According to ML-r²SCAN, orthorhombic RuMoTi2O2 (Pmm2) has a K0 of 237 GPa.
At the ML-r2SCAN+rVV10 with HSE06 band edges level, Imma Ca3GeO(121) grown on Pm-3m SrTiO3(110), lattice match 2 shows a band offset VBM(Ca3GeO) − VBM(SrTiO3) of 3.62 eV.
At the ML-r2SCAN+rVV10 level, melt-quenched amorphous Si–Al–O–N (35.9 at.% Si, 5.8 at.% Al, 14 at.% O and 44.3 at.% N) (remark: a learned potential made the glass) shows a density of 2.96 g/cm3.
At the ML-r2SCAN+rVV10 level, orthorhombic In4Ca6As3P (Cmc21) shows a shear modulus of 28.6 GPa.
At the ML-r²SCAN level, melt-quenched amorphous In–Si–Mg–O (18.1 at.% In, 13.9 at.% Si, 6.6 at.% Mg and 61.5 at.% O) (remark: a learned potential made the glass) shows a total dielectric constant (electronic + ionic) of 10.4.
According to ML-RPBE, the (11-20) surface of Na13LiTi7Sn7Pd35 (R3m) has a RPBE-calculated adsorption energy E_ads for H2O of -0.55 eV.
At the ML-r²SCAN level, the (10-11) face of trigonal Cs2Sn2N (P321) shows a vacuum work function of 2.17 eV.
At the ML-r²SCAN level, Re on 3C-SiC(110) shows an interfacial energy γ of 2.48 J m⁻².
At the ML-r2SCAN+rVV10 with HSE06 band edges level, Pnma LaCrO3(100) grown on F-43m InP(110) shows a band offset VBM(LaCrO3) − VBM(InP) of -1.63 eV.
At the ML-r²SCAN level, melt-quenched amorphous La–Al–Si–O (23.4 at.% La, 10.9 at.% Al, 4.7 at.% Si and 60.9 at.% O) (remark: a learned potential made the glass) shows a predicted gap with tail states of 4.16 eV.
According to ML-r²SCAN, a-CoBC (atomic ratio Co:B:C = 86:10:4) (remark: a learned potential made the glass; the modulus is about 15% above a fully relaxed glass's) has a Young's modulus (Y) of 163 GPa.
At the ML-r2SCAN+rVV10 level, an IrTe2 contact to MoSe2 monolayer shows a work of adhesion W_adh for rigid separation of 0.32 J m⁻².
According to ML-r²SCAN, InSnF5 (Cm) has a CBM effective mass of 0.81 mₑ.
According to ML-r2SCAN+rVV10 with HSE06 band edges, a Rh(110) contact to MoSSe monolayer (Se side down) (remark: this method failed a lab check) has an n-type SBH of 1.00 eV.
According to ML-r2SCAN+rVV10, melt-quenched amorphous LaAsS (atomic ratio La:As:S = 62:6:32) (remark: a learned potential made the glass) has a density of 5.80 g/cm3.
At the ML-r2SCAN, quasi-harmonic to first order level, orthorhombic Bi4Ag3LuY3Sb (Cmmm) shows a mean linear thermal expansion coefficient at room temperature from r2SCAN of 15.7 ppm/K.
According to ML-r²SCAN, melt-quenched amorphous CuBCH (atomic ratio Cu:B:C:H = 22:20:6:52, density 1.897 g/cm³) (remark: a learned potential made the glass) has a total dielectric constant (electronic + ionic) of 9.5.
According to ML-r2SCAN+rVV10, monoclinic C12H12I2LiN2 (C2/c) has a formation energy from the elements of -0.11 eV atom⁻¹.
At the ML-r2SCAN+rVV10 level, a film of Pt(001) on TaN-terminated tungsten carbide-type TaN(10−11) (remark: this method failed a lab check) shows a work of separation W_sep of 4.42 J m⁻².
According to ML-r2SCAN+rVV10, P-6m2 WN(0001) on R-3m CdCN2(01-12) (remark: this method failed a lab check) has a work of separation W_sep of 2.56 J m⁻².
At the ML-r2SCAN+U level, triclinic V2FeMnO6 (P1) shows a formation energy from the elements of -2.22 eV atom⁻¹.
According to ML-HSE06 + SOC, the GaAs–In0.8125Al0.125Ga0.0625As0.0625P0.9375 heterointerface on a (001) AlSb substrate (remark: this method failed a lab check) has a band offset VBM(GaAs) − VBM(In0.8125Al0.125Ga0.0625As0.0625P0.9375) of 0.52 eV.
At the ML-r²SCAN level, the (100) surface of La2NiO4 (Cmce) shows a surface energy of 1.10 J m⁻².
According to ML-HSE06 + SOC, the AlN–Mg0.25Cd0.125Zn0.625O heterointerface on a (10−10) ZnO substrate (remark: this method failed a lab check) has a band offset CBM(Mg0.25Cd0.125Zn0.625O) − CBM(AlN) of -1.41 eV.